Surrogate-model predictions

ML-estimated r2SCAN+rVV10 run on fcc Pb(100) covered by rutile IrO2(110) finished: W_sep = 1.81 J/m²
ML-estimated r2SCAN+rVV10 run on body-centered tetragonal In(110) covered by hexagonal TaSi2(10-11) finished: W_sep = 1.73 J/m²
ML-estimated r2SCAN+rVV10 run on monoclinic Ag2SiS3(001) covered by CsCl-type NdHg(111) (remark: this method failed a lab check: work of separation) finished: W_sep = 1.92 J/m²
ML-estimated r2SCAN+rVV10 run on rock-salt LiI(100) covered by hexagonal Ru(10-10) (remark: this method failed a lab check: work of separation) finished: W_sep = 1.26 J/m²
ML-estimated r2SCAN+rVV10 run on β-TeO3(01-12) covered by tetragonal CoPt(100) (remark: this method failed a lab check: work of separation) finished: W_sep = 3.19 J/m²
ML-estimated r2SCAN+rVV10 run on L10 MnPt(110) covered by hexagonal NbN(10-10) finished: W_sep = 2.47 J/m²
ML-estimated r2SCAN+rVV10 run on Cd(0001)/ReO3(110) (rhenium trioxide structure) stack (remark: this method has passed no lab check, and failed one on pairs that react) finished: W_sep = 0.58 J/m²
ML-estimated r2SCAN+rVV10 run on Pnma FeB(110) on Fm-3m Ni(111) finished: W_sep = 3.88 J/m²